Approximate values: calculated results with some random noise added.

For the binding energy (positive if they attract) (between neutral defects) for a hydrogen interstitial defect complexed with an yttrium substitutional on aluminum in sapphire (Al2O3), the approximate HSE06 hybrid DFT value is -0.28 eV.
Applied to Al on Si's site next to Se on Si's site in diamond cubic Si (Fd-3m), approximate HSE06 hybrid DFT gives the binding energy (positive if they attract) (between neutral defects) as 2.0 eV.
For an indium vacancy complexed with a selenium substitutional on phosphorus in InP (remark: Se_P–v_In can rearrange into a lower defect; v_In(0) can rearrange into a lower defect; the host may rearrange around v_In(0); v_In can rearrange into a lower defect), the binding energy (positive if they attract) (between neutral defects) expected from approximate HSE06 hybrid DFT is 1.7 eV.
Applied to Li on Al's site next to S on N's site in wurtzite AlN (P63mc), approximate HSE06 hybrid DFT gives the binding energy (positive if they attract) (between neutral defects) as 5.7 eV.
The approximate HSE06 hybrid DFT value of the binding energy (positive if they attract) (between neutral defects) for silicon on a lattice site complexed with silicon on a lattice site in diamond (C) is about -2.98 eV.
Question: For a nitrogen substitutional on oxygen complexed with a fluorine substitutional on oxygen in β-Ga2O3, what is the binding energy (positive if they attract) (between neutral defects) in approximate HSE06 hybrid DFT? Answer: 1.80 eV.
For the binding energy (positive if they attract) (between neutral defects) of a hafnium substitutional on silicon complexed with an aluminum substitutional on silicon in quartz (SiO2) (P3221), approximate HSE06 hybrid DFT yields about 0.21 eV.
Approximate HSE06 hybrid DFT puts the binding energy (positive if they attract) (between neutral defects) for a lithium substitutional on zinc complexed with a fluorine substitutional on oxygen in InGaZnO4 (P2/m, ordered arrangement of the alloy atoms) at 2.66 eV.
